melt-quenched amorphous Si–Sn–O–N (22.1 at.% Si, 16.7 at.% Sn, 28.8 at.% O and 32.5 at.% N) | ML-r2SCAN+rVV10 (remark: a learned potential made the glass) | Young's modulus (Y) 118 GPa
amorphous Sc53Al47 oxynitride with 19% N | ML-r2SCAN+rVV10 (remark: a learned potential made the glass) | Young's modulus (Y) 148 GPa
melt-quenched amorphous Hf–Zr–O–N (22.7 at.% Hf, 13.3 at.% Zr, 48 at.% O and 16 at.% N) | ML-r2SCAN+rVV10 (remark: a learned potential made the glass) | Young's modulus (Y) 155 GPa
amorphous C53Si47 at 2.567 g/cm³ | ML-r2SCAN+rVV10 (remark: a learned potential made the glass) | Young's modulus (Y) 245 GPa
amorphous Li62Al34Si4 oxide | ML-r2SCAN+rVV10 (remark: a learned potential made the glass) | Young's modulus (Y) 91 GPa
melt-quenched amorphous GaAsSe (atomic ratio Ga:As:Se = 19:20:61) | ML-r2SCAN+rVV10 (remark: a learned potential made the glass) | Young's modulus (Y) 21.8 GPa
melt-quenched amorphous GaSe (atomic ratio Ga:Se = 14:86) | ML-r2SCAN+rVV10 (remark: a learned potential made the glass) | Young's modulus (Y) 16.0 GPa
melt-quenched amorphous SiC0.394N0.121 (density 3.186 g/cm³) | ML-r2SCAN+rVV10 (remark: a learned potential made the glass) | Young's modulus (Y) 254 GPa
a-WLaNb (atomic ratio W:La:Nb = 58:29:13) | ML-r2SCAN (remark: a learned potential made the glass; the modulus is about 15% above a fully relaxed glass's) | Young's modulus (Y) 70 GPa
a-ZrFeB (atomic ratio Zr:Fe:B = 74:16:10) | ML-r2SCAN (remark: a learned potential made the glass; the modulus is about 15% above a fully relaxed glass's) | Young's modulus (Y) 74 GPa
a-CoBC (atomic ratio Co:B:C = 67:27:6) | ML-r2SCAN (remark: a learned potential made the glass; the modulus is about 15% above a fully relaxed glass's) | Young's modulus (Y) 204 GPa
melt-quenched amorphous W–Si–O–N (17.1 at.% W, 15.7 at.% Si, 36.3 at.% O and 30.9 at.% N) | ML-r2SCAN+rVV10 (remark: a learned potential made the glass) | Young's modulus (Y) 122 GPa